Neural-network predictions for real and hypothetical materials:

compound & theory & unrelaxed work of adhesion [J m⁻²] \\
\hline
1L InSe on a Zn (10$\bar{1}$0) electrode & ML-r2SCAN+rVV10 & 0.33 \\